Formula  Space group  System  Method  Remark  Result
lithium mercury niobium selenide (Li3Hg4NbSe8)  P-4  (0 0 1) face  ML-DFT-r2SCAN  -  surface energy 0.22 J/m²
Cccm SrGa2Te4 (010)/R-3m SrUO4 (01-12) interface  -  -  ML-r2SCAN+rVV10  this method failed a lab check  work of separation 0.57 J/m²
Li7SbS2  Imm2  single Li ↔ S site swap, charge: 0  ML-DFT-r2SCAN  -  energy to exchange two nearby atoms 3.29 eV
LaAgGe2S6  Pm  -  ML-DFT-r2SCAN  -  shear modulus 15.9 GPa